Calculated results with some random noise added

approximate HSE06 hybrid DFT run on monoclinic hafnium(IV) oxide [P2_1/c], complex formed by O-site N and O-site N (remark: N_O–N_O(+6) may not be converged) finished: transition level above valence band (+6/+4) = 0.08 eV
approximate HSE06 hybrid DFT run on zinc blende gallium(III) antimonide, complex formed by Sb-site Si and Sb-site Si finished: binding energy (positive if they attract) (Si_Sb(-1) + Si_Sb(-1) → Si_Sb–Si_Sb(-2)) = 0.08 eV
approximate HSE06 hybrid DFT run on rutile germanium(IV) oxide [P4_2/mnm], Co interstitial migration, +2 charge state, unpaired electrons: 1 (remark: By the program's test, r2SCAN's top is a crossing of two electronic states, and not a smooth saddle; If the spin changes on the way, to 3 unpaired electrons, the barrier in r2SCAN could be as low as 0.66 eV; If the spin changes on the way, to 3 unpaired electrons, the barrier in HSE06 could be as low as 0.41 eV) finished: migration barrier (along [0 0 1]) = 1.52 eV
approximate HSE06 hybrid DFT run on 4H-SiC [P63mc], Al on Si's site next to Be on Si's site finished: transition level above valence band (-1/-2) = 0.99 eV
approximate HSE06 hybrid DFT run on ordered Hf0.5Zr0.5O2 [Pc], complex formed by Hf-site Sc and Hf-site Sr, long-range-ordered alloy finished: binding energy (positive if they attract) (Fermi level at the conduction band's bottom) = -0.03 eV
approximate HSE06 hybrid DFT run on hexagonal La2O3 [P-3m1], Sr on La's site next to Sr on La's site (remark: the host may rearrange around Sr_La–Sr_La(+1); a lower state of Sr_La–Sr_La(+1) may be missing; the host may rearrange around Sr_La(+1)) finished: binding energy (positive if they attract) (Sr_La(0) + Sr_La(+1) → Sr_La–Sr_La(+1)) = 1.87 eV
approximate r2SCAN meta-GGA run on tetragonal strontium titanium trioxide [I4/mcm], F interstitial migration, +1 charge state (remark: r2SCAN's barrier changed by +0.56 eV from the smaller supercell to the larger, so it may not be converged in the cell's size; At the highest saddle the closed shell isn't the lowest electronic state) finished: migration barrier (in all three dimensions) = 2.32 eV
approximate HSE06 hybrid DFT run on beta-gallium sesquioxide [C2/m], complex formed by Ga-site In and Ga-site Zn finished: binding energy (positive if they attract) (In_Ga(0) + Zn_Ga(-1) → In_Ga–Zn_Ga(-1)) = -0.4 eV
approximate r2SCAN meta-GGA run on GaP [F-43m], Ni migration by the interstitial mechanism, zinc-blende, charge 0 finished: migration barrier (in all three dimensions) = 0.97 eV
approximate HSE06 hybrid DFT run on InGaZnO4 [P2/m], Sn on Ga's site next to a vacancy of O, an ordered alloy finished: transition level below conduction band (+3/+1) = 2.11 eV
approximate HSE06 hybrid DFT run on wurtzite gallium mononitride [P6_3mc], complex formed by Ga-site Si and a Ga vacancy finished: transition level below conduction band (+1/0) = 2.69 eV
approximate HSE06 hybrid DFT run on c-boron nitride, complex formed by N-site S and a N vacancy (remark: S_N–v_N(0) can rearrange into a lower defect; S_N–v_N can rearrange into a lower defect; v_N can rearrange into a lower defect) finished: binding energy (positive if they attract) (S_N(+1) + v_N(-1) → S_N–v_N(0)) = 2.74 eV
approximate HSE06 hybrid DFT run on rock salt magnesium monoxide [Fm-3m], Cl interstitial migration, -1 charge state finished: migration barrier (in all three dimensions) = 1.5 eV
approximate HSE06 hybrid DFT run on m-zirconium(IV) oxide, complex formed by O-site C and O-site Cl (remark: a level of C_O–Cl_O may be missing) finished: transition level above valence band (+4/+3) = 2.92 eV
approximate HSE06 hybrid DFT run on diamond-cubic germanium [Fd-3m], In–vacancy pair finished: binding energy (positive if they attract) (In_Ge(-1) + v_Ge(-1) → In_Ge–v_Ge(-2)) = 1.83 eV
approximate HSE06 hybrid DFT run on InP [F-43m], As migration by the interstitial mechanism, zinc-blende, charge +1 (remark: The lowest form's or the saddle's largest moves, in the smaller cell and then in HSE06, add up to over 0.8 Å, so HSE06's value is less sure) finished: migration barrier (in all three dimensions) = 0.84 eV